Estimated by a model fitted to DFT

Fm-3m NdTe(100) deposited on P63mc BeO(11-20) by ML-r2SCAN+rVV10 (remark: this method failed a lab check: work of separation) -> ideal work of separation 0.7 J/m^2